Mn6Sb2S9 (space group No. 162) by ML-r2SCAN+rVV10 shifted to the HSE06 gap → refractive index at 589 nm 3.9
CaFeTiO4 (space group P41) by ML-r2SCAN+U shifted to the HSE06 gap → refractive index at 589 nm 2.2
Zn2LiF5 (space group No. 63) by ML-r2SCAN shifted to the HSE06 gap → refractive index at 589 nm 1.5
Ti6Li2O13 (space group No. 12) by ML-r2SCAN shifted to the HSE06 gap + SOC → refractive index at 589 nm 2.2
K3Br2Cl (space group No. 5) by ML-r2SCAN+rVV10 shifted to the HSE06 gap → refractive index at 589 nm 1.6
ScNi2SnO6 (space group C2/m) by ML-r2SCAN+U shifted to the HSE06 gap → refractive index at 589 nm 2.6
UKF6 (space group No. 148) by ML-r2SCAN+U shifted to the HSE06 gap → refractive index at 589 nm 1.5
NpLi3O4 (space group No. 139) by ML-r2SCAN shifted to the HSE06 gap → refractive index at 589 nm 2.0